Surrogate-model predictions

Task: estimate the estimated r2SCAN+rVV10 result for PtGe<sub>2</sub>(101) (Pnnm) on TiC(100) (Fm-3m).
Answer: interface separation energy 1.8 J m-2

Task: estimate the estimated r2SCAN+rVV10 result for TiAl<sub>3</sub>(112) (I4/mmm) on Nb<sub>5</sub>Te<sub>4</sub>(110) (I4/m).
Answer: interface separation energy 1.5 J m-2